# Values estimated by a neural network for real and hypothetical materials

[ML-DFT (r2SCAN)] Zr5NSb3 (P63/mcm), (0001) surface: work function = 3.2 eV
[ML-DFT (r2SCAN)] Ti5CuSn3 (C2/m, monoclinic), (001)-oriented surface: work function = 4.0 eV
[ML-DFT (r2SCAN)] Pd2AgAu (Imma, orthorhombic), (121)-oriented surface: work function = 5.0 eV
[ML-DFT (PBEsol)] Sc3Ga2 (I4/mcm, tetragonal), (110)-oriented surface: work function = 3.6 eV
[ML-DFT (r2SCAN)] Sc (P63/mmc, hexagonal), (20-21)-oriented surface: work function = 3.4 eV
[ML-r²SCAN+rVV10] Hf3Ba2Bi3 (P63/mcm), (0001) surface: work function = 2.3 eV
[ML-DFT (r2SCAN)] Cr6CuN2 (C2/m), (100) surface: work function = 4.2 eV
[ML-DFT (r2SCAN)] TaMo3N6 (Pmmm), (001) surface: work function = 5.1 eV
[ML-DFT (r2SCAN)] Cr5Se4 (I4/m), (210) surface: work function = 4.2 eV
[ML-DFT (r2SCAN)] ScPd2Al (Fm-3m, cubic), (110)-oriented surface: work function = 4.0 eV
[ML-DFT (PBEsol)] TiNbRu4Co2 (P4/mmm, tetragonal), (100)-oriented surface: work function = 4.7 eV
[ML-DFT (r2SCAN)] La10C7 (C2/m), (10-1) surface: work function = 2.5 eV
[ML-DFT (r2SCAN)] Ti11C10O2 (P-3m1), (0001) surface: work function = 6.0 eV
[ML-DFT (r2SCAN)] Mg3Sc4N7 (I4/mmm), (001) surface: work function = 4.2 eV
[ML-DFT (r2SCAN)] Zr3BiN (Pm-3m), (111) surface: work function = 4.0 eV
[ML-DFT (r2SCAN)] Pd2SnSb (Pmma, orthorhombic), (010)-oriented surface: work function = 4.6 eV